Rough figures, taken from calculations and perturbed at random.

For the diffusion activation energy of the tungsten–vacancy pair moving on the aluminum sublattice in fcc aluminum, approximate r2SCAN yields about 3.73 eV.
The table lists the approximate r2SCAN diffusion activation energy for the platinum–vacancy pair moving on the ruthenium sublattice in hcp ruthenium as 5.70 eV.
In approximate r2SCAN, the diffusion activation energy associated with the palladium–vacancy pair moving on the platinum sublattice in fcc platinum is about 2.10 eV.
With exchange and correlation described by approximate r2SCAN, the diffusion activation energy for the silicon–vacancy pair moving on the ruthenium sublattice in hcp ruthenium is 4.29 eV.
As for Re migration by the vacancy mechanism in Cu (Fm-3m, fcc, on Cu's site, paired with a vacancy of Cu) (remark: The lowest form has the vacancy as far from the guest as the definition allows, so they may repel, and be kept together only by the definition), the diffusion activation energy with approximate r2SCAN comes out at 1.93 eV.
Going by approximate r2SCAN, the diffusion activation energy for the germanium–vacancy pair moving on the niobium sublattice in bcc niobium should be about 2.77 eV.
This section concerns the niobium–vacancy pair moving on the silver sublattice in fcc silver, whose diffusion activation energy in approximate r2SCAN is 1.84 eV.
For a system consisting of the aluminum–vacancy pair moving on the rhodium sublattice in fcc rhodium, the approximate r2SCAN diffusion activation energy is about 3.4 eV.
The diffusion activation energy that approximate r2SCAN assigns to Ti migration by the vacancy mechanism in Ta (Im-3m, bcc, on Ta's site, paired with a vacancy of Ta) is about 3.46 eV.
The predicted diffusion activation energy for Zr migration by the vacancy mechanism in Ag (Fm-3m, fcc, on Ag's site, paired with a vacancy of Ag), using approximate r2SCAN, is 1.4 eV.
Question: For the tungsten–vacancy pair moving on the tantalum sublattice in bcc tantalum, what is the diffusion activation energy in approximate r2SCAN? Answer: about 4.30 eV.
Applied to the molybdenum–vacancy pair moving on the gold sublattice in fcc gold, approximate r2SCAN gives the diffusion activation energy as about 1.12 eV.
What does approximate r2SCAN give for the diffusion activation energy of Zn migration by the vacancy mechanism in W (Im-3m, bcc, on W's site, paired with a vacancy of W)? about 5.60 eV.
As for the copper–vacancy pair moving on the aluminum sublattice in fcc aluminum, the diffusion activation energy with approximate r2SCAN comes out at about 1.71 eV.
Within the approximate r2SCAN approximation, the diffusion activation energy for the niobium–vacancy pair moving on the titanium sublattice in hcp titanium takes the value 3.0 eV.
Note that the approximate r2SCAN diffusion activation energy for Mn migration by the vacancy mechanism in Ir (Fm-3m, fcc, on Ir's site, paired with a vacancy of Ir) is 3.7 eV.
Modelling Mn migration by the vacancy mechanism in Al (Fm-3m, fcc, on Al's site, paired with a vacancy of Al) with approximate r2SCAN, one finds that the diffusion activation energy is 1.9 eV.
